Calculated results with some random noise added

Formula & Symmetry & System & Functional & Result \\
\hline
m-HfO2 & - & Sn_Hf-Y_Hf complex & approximate HSE06 & E_B (neutral) 0.07 eV \\
4H-SiC & P63mc & P on C's site next to S on C's site & approximate HSE06 & binding energy (positive if they attract) (between neutral defects) -0.2 eV \\